Machine-learning estimates, not calculations

P hopping between interstitial positions in CdTe (cadmium(II) telluride) (F-43m) (zinc-blende, neutral) was studied in ML-r2SCAN, where its migration barrier equals 0.57 eV. Ru migration by the interstitial mechanism in LiTaO3 (R3c) (rhombohedral, charge +4) was studied in estimated HSE06, where its migration barrier equals 3 eV. Ba hopping between interstitial positions in GaP (gallium monophosphide) (F-43m) (zinc-blende, +2 charge state) was studied in estimated HSE06, where its migration barrier equals 1.38 eV. Within ML-predicted r2SCAN, Ag hopping between interstitial positions in ZrO<sub>2</sub> (zirconium oxide) (P4<sub>2</sub>/nmc) (tetragonal, +1 charge state) is found to have a migration barrier of 1.09 eV. Sn migration by the vacancy mechanism in SiC (P63mc) (4H, on C's site, paired with a vacancy of C, charge -2) was studied in ML-predicted r2SCAN, where its migration barrier equals 4.64 eV. Ar hopping between interstitial positions in HfZrO<sub>4</sub> (hafnium zirconate) (Pc) (ordered ferroelectric, neutral) was studied in ML-r2SCAN, where its migration barrier equals 1.54 eV. Within surrogate r2SCAN, P migration by the interstitial mechanism in Cu2O (Pn-3m) (cuprite, charge +1) is found to have a migration barrier of 0.81 eV. Within ML-predicted r2SCAN, migration of the W<sub>N</sub>–Vac<sub>N</sub> pair in TaN (tantalum(III) nitride) (P-6m2) (WC-type) is found to have a migration barrier of 4.93 eV. Within ML-r2SCAN, Si migration by the vacancy mechanism in ZnTe (F-43m) (zinc-blende, on Zn's site, paired with a vacancy of Zn, charge -2) is found to have a migration barrier of 1.65 eV. Within surrogate HSE06, I migration by the interstitial mechanism in In2O3 (Ia-3) (bixbyite, charge -1) is found to have a migration barrier of 1.51 eV. Migration of the C<sub>Y</sub>–Vac<sub>Y</sub> pair in YOF (yttrium oxide fluoride) (R-3m) (rhombohedral, -2 charge state) was studied in ML-estimated r2SCAN, where its migration barrier equals 2.74 eV. C migration by the vacancy mechanism in AlN (P63mc) (wurtzite, on Al's site, paired with a vacancy of Al, charge -2) was studied in ML-estimated r2SCAN, where its migration barrier equals 3.01 eV. Within ML-estimated r2SCAN, migration of the Ga<sub>Si</sub>–Vac<sub>Si</sub> pair in NiSi (nickel monosilicide) (Pnma) (orthorhombic) is found to have a migration barrier of 1.69 eV. Within surrogate r2SCAN, migration of the As<sub>O</sub>–Vac<sub>O</sub> pair in HfO<sub>2</sub> (hafnium dioxide) (Pca2<sub>1</sub>) (polar orthorhombic, +1 charge state) is found to have a migration barrier of 2.05 eV. Si migration by the vacancy mechanism in ZnSe (F-43m) (zinc-blende, on Zn's site, paired with a vacancy of Zn, charge 0) was studied in ML-estimated HSE06, where its migration barrier equals 2 eV. Pd hopping between interstitial positions in CaF<sub>2</sub> (calcium difluoride) (Fm-3m) (fluorite-type, +1 charge state) was studied in surrogate HSE06, where its migration barrier equals 1.68 eV. Within estimated HSE06, Se hopping between interstitial positions in SiO<sub>2</sub> (silicon(IV) oxide) (P3<sub>2</sub>21) (α-quartz, neutral) is found to have a migration barrier of 0.74 eV. Ta hopping between interstitial positions in Sc<sub>2</sub>O<sub>3</sub> (scandium(III) oxide) (Ia-3) (bixbyite, +5 charge state) was studied in estimated HSE06, where its migration barrier equals 2.53 eV. Migration of the Be<sub>C</sub>–Vac<sub>C</sub> pair in C (carbon) (Fd-3m) (diamond-cubic, +2 charge state) was studied in ML-HSE06, where its migration barrier equals 5.39 eV. Cr migration by the interstitial mechanism in LaAlO3 (R-3c) (rhombohedral, charge +2) was studied in ML-estimated r2SCAN, where its migration barrier equals 1.65 eV. Within ML-estimated HSE06, migration of the As<sub>O</sub>–Vac<sub>O</sub> pair in ZrSiO<sub>4</sub> (zirconium(IV) silicate) (I4<sub>1</sub>/amd) (zircon-type, -1 charge state) is found to have a migration barrier of 4.08 eV. Within ML-estimated HSE06, migration of the Br<sub>O</sub>–Vac<sub>O</sub> pair in MgO (magnesium monoxide) (Fm-3m) (rock-salt, +3 charge state) is found to have a migration barrier of 2.52 eV. Within estimated HSE06, Sr hopping between interstitial positions in InGaAs<sub>2</sub> (P-4m2) (ordered zinc-blende, +2 charge state) is found to have a migration barrier of 1.29 eV. Within surrogate r2SCAN, migration of the As<sub>Ti</sub>–Vac<sub>Ti</sub> pair in TiC (titanium(IV) carbide) (Fm-3m) (rock-salt) is found to have a migration barrier of 4.92 eV. Migration of the Te<sub>O</sub>–Vac<sub>O</sub> pair in Y<sub>3</sub>Al<sub>5</sub>O<sub>12</sub> (yttrium aluminium garnet) (Ia-3d) (garnet, neutral) was studied in ML-predicted r2SCAN, where its migration barrier equals 4 eV. Within ML-HSE06, Hf hopping between interstitial positions in Ga<sub>2</sub>O<sub>3</sub> (gallia) (C2/m) (β-phase, +2 charge state) is found to have a migration barrier of 1.96 eV. Ga hopping between interstitial positions in WSe<sub>2</sub> (tungsten(IV) selenide) (P6<sub>3</sub>/mmc) (bulk 2H, +1 charge state) was studied in ML-HSE06, where its migration barrier equals 1.31 eV. K hopping between interstitial positions in InP (indium monophosphide) (F-43m) (zinc-blende, +1 charge state) was studied in ML-r2SCAN, where its migration barrier equals 1.17 eV. Migration of the Ti<sub>Zn</sub>–Vac<sub>Zn</sub> pair in ZnS (zinc(II) sulfide) (F-43m) (zinc-blende, -1 charge state) was studied in surrogate r2SCAN, where its migration barrier equals 1.57 eV. Pd hopping between interstitial positions in GaAs (gallium monoarsenide) (F-43m) (zinc-blende, neutral) was studied in surrogate r2SCAN, where its migration barrier equals 0.35 eV. Within ML-estimated r2SCAN, P hopping between interstitial positions in GeO<sub>2</sub> (germanium oxide) (P3<sub>1</sub>21) (α-quartz, +1 charge state) is found to have a migration barrier of 1.36 eV. Within ML-estimated r2SCAN, migration of the Zn<sub>Y</sub>–Vac<sub>Y</sub> pair in Y<sub>2</sub>O<sub>3</sub> (yttrium(III) oxide) (Ia-3) (bixbyite, -3 charge state) is found to have a migration barrier of 2.23 eV.